ML estimates for known or invented materials (not calculations):

According to ML-r2SCAN, amorphous AuNiP (atomic ratio Au:Ni:P = 58:32:10) (remark: a learned potential made the glass) has a volumetric mass density of 14.2 g cm⁻³.

At the ML-r2SCAN+rVV10 level, amorphous Ta–Ti–Zr–O (18.5 at.% Ta, 6.7 at.% Ti, 5.1 at.% Zr and 69.7 at.% O) (remark: a learned potential made the glass) shows a volumetric mass density of 6.7 g cm⁻³.

According to ML-r2SCAN+rVV10, amorphous Sc–Si–Ge–W–O (19.8 at.% Sc, 7.1 at.% Si, 4.6 at.% Ge, 3.9 at.% W and 64.7 at.% O) (remark: a learned potential made the glass) has a volumetric mass density of 4.0 g cm⁻³.

According to ML-r2SCAN+rVV10, amorphous Co59La25Si16 oxide (remark: a learned potential made the glass) has a volumetric mass density of 5.3 g cm⁻³.

According to ML-r2SCAN+rVV10, amorphous Ni87Zr13 oxynitride with 66% N (remark: a learned potential made the glass) has a volumetric mass density of 6.0 g cm⁻³.

According to ML-r2SCAN+rVV10, amorphous Ti81Pb10Nb9 oxide (remark: a learned potential made the glass) has a volumetric mass density of 4.6 g cm⁻³.

According to ML-r2SCAN+rVV10, amorphous GeAsSbSe (atomic ratio Ge:As:Sb:Se = 28:17:17:38) (remark: a learned potential made the glass) has a volumetric mass density of 5.0 g cm⁻³.

According to ML-r2SCAN+rVV10, amorphous Sn5P88Se7 (remark: a learned potential made the glass) has a volumetric mass density of 3.2 g cm⁻³.

At the ML-r2SCAN+rVV10 level, amorphous Al71Ti13Ni9La7 oxide (remark: a learned potential made the glass) shows a volumetric mass density of 3.8 g cm⁻³.

At the ML-r2SCAN+rVV10 level, amorphous Mo80La20 oxide (remark: a learned potential made the glass) shows a volumetric mass density of 5.1 g cm⁻³.

At the ML-r2SCAN level, amorphous Co3YB (remark: a learned potential made the glass) shows a volumetric mass density of 6.8 g cm⁻³.

At the ML-r2SCAN+rVV10 level, amorphous Ta–Ti–Hf–O (22.5 at.% Ta, 4.4 at.% Ti, 2.7 at.% Hf and 70.4 at.% O) (remark: a learned potential made the glass) shows a volumetric mass density of 7.3 g cm⁻³.

At the ML-r2SCAN level, amorphous WSi (atomic ratio W:Si = 82:18) (remark: a learned potential made the glass) shows a volumetric mass density of 16.5 g cm⁻³.

According to ML-r2SCAN+rVV10, amorphous Zn–Ge–Al–Sn–O (21.5 at.% Zn, 11.6 at.% Ge, 5 at.% Al, 3.3 at.% Sn and 58.7 at.% O) (remark: a learned potential made the glass) has a volumetric mass density of 5.0 g cm⁻³.

According to ML-r2SCAN+rVV10, amorphous B70Na19Si11 oxide (remark: a learned potential made the glass) has a volumetric mass density of 2.1 g cm⁻³.

According to ML-r2SCAN+rVV10, amorphous InGeSiTe (atomic ratio In:Ge:Si:Te = 11:49:18:22) (remark: a learned potential made the glass) has a volumetric mass density of 5.2 g cm⁻³.

According to ML-r2SCAN, amorphous FeSiP (atomic ratio Fe:Si:P = 74:15:11) (remark: a learned potential made the glass) has a volumetric mass density of 6.9 g cm⁻³.

According to ML-r2SCAN+rVV10, amorphous Al71Mg15K14 oxide (remark: a learned potential made the glass) has a volumetric mass density of 2.8 g cm⁻³.

According to ML-r2SCAN+rVV10, amorphous Sn52Ge34W14 oxide (remark: a learned potential made the glass) has a volumetric mass density of 5.7 g cm⁻³.

At the ML-r2SCAN+rVV10 level, amorphous Ge52Zn28Si15Sn5 oxide (remark: a learned potential made the glass) shows a volumetric mass density of 4.3 g cm⁻³.

At the ML-r2SCAN+rVV10 level, amorphous Cu49Hf28W18La5 oxide (remark: a learned potential made the glass) shows a volumetric mass density of 7.2 g cm⁻³.

According to ML-r2SCAN+rVV10, amorphous Hf–Al–Ta–O (14 at.% Hf, 10 at.% Al, 9.4 at.% Ta and 66.6 at.% O) (remark: a learned potential made the glass) has a volumetric mass density of 7.5 g cm⁻³.

According to ML-r2SCAN+rVV10, amorphous Si–Bi–Sn–O (16.9 at.% Si, 10.9 at.% Bi, 7.4 at.% Sn and 64.9 at.% O) (remark: a learned potential made the glass) has a volumetric mass density of 5.3 g cm⁻³.

At the ML-r2SCAN+rVV10 level, amorphous Al–Hf–La–O (17 at.% Al, 10.6 at.% Hf, 10.2 at.% La and 62.1 at.% O) (remark: a learned potential made the glass) shows a volumetric mass density of 6.0 g cm⁻³.